Machine-learned estimates follow: all values approximate what the named method would give, and none is a calculation or measurement. Some random noise has been added.

The ML-r2SCAN+rVV10 relaxed adhesion energy (work per area to split the interface, minimized over which surface keeps the impurity) for Pb(001) on X2 oxyorthosilicate-type Y2SiO5(001) with an amount of O equivalent to 1.08 ML between them (remark: this method failed a lab check: a work of adhesion's change between two substrates) is 0.9 J m⁻².
Checked the ML-r2SCAN relaxed work of separation for the In(101)/scheelite-type BaWO4(001) interface with 0.45 ML of H (remark: not checked against measurements) and got 0.3 J m⁻².
What does ML-r2SCAN give for the work of separation (relaxed, with the impurity staying on whichever surface gives the lower energy) of an interface holding 2.5 atoms/nm² of Cl between Ru(0001) and HfO2(001) (baddeleyite type) (remark: not checked against measurements)? 0.1 J m⁻².
Turning to W(110) on δ-MoN-type MoN(10-11) with Cl at an areal density of 11.6 nm^-2 between them (remark: not checked against measurements), the ML-r2SCAN relaxed adhesion energy (work per area to split the interface, minimized over which surface keeps the impurity) amounts to about 1.0 J m⁻².
ML-r2SCAN | Cu(001) in contact with Ta-terminated aluminium diboride-type TaB2(0001) across an interface containing 7.6e14 O atoms per square centimetre (remark: not checked against measurements) | impurity-modified work of separation | 1.6 J m⁻²
With ML-r2SCAN, the impurity-modified work of separation for the interface between CuPd(110) and In2O3(110) (bixbyite type) containing 4.1e14 atoms/cm² of B (remark: not checked against measurements) is about 1.97 J m⁻².
According to ML-r2SCAN+rVV10, the work of separation after relaxation for TiN(001) in contact with α-MoB-type WB(112) across an interface containing Mn at a coverage of 0.44 ML (remark: this method has passed no lab check, and failed one on pairs that react) equals 3.5 J m⁻².
Within the ML-r2SCAN+rVV10 approximation, the relaxed separation energy per unit area for an overlayer of Sc(0001) on Ta-terminated CuAl2-type Ta2B(001) with 0.50 ML of C at the buried interface (remark: this method has passed no lab check, and failed one on pairs that react) takes the value 3.5 J m⁻².
For the work of separation after relaxation of Ag(111) on matlockite-type LaOBr(001) with 3.5 atoms/nm² of Mg between them (remark: this method failed a lab check: a work of adhesion's change between two substrates), ML-r2SCAN+rVV10 yields 0.4 J m⁻².
In the case of an overlayer of Al3Sc(111) on rutile-type IrO2(110) with 0.88 ML of N at the buried interface (remark: this method has passed no lab check, and failed one on pairs that react), the work of separation after relaxation from ML-r2SCAN+rVV10 is about 3.94 J m⁻².
Here the work of separation for the Ni(111)/delafossite-type PtCoO2(01-12) stack with B at 7.2 atoms per nm² between the layers (remark: this method has passed no lab check, and failed one on pairs that react) is given by ML-r2SCAN+rVV10 as 2.5 J m⁻².
With exchange and correlation described by ML-r2SCAN+rVV10, the relaxed work of adhesion for a film of Cu(001) on rock salt-type TiN(001) with 3.7 atoms of F per square nanometre at the interface (remark: this method has passed no lab check, and failed one on pairs that react) is about 0.81 J m⁻².
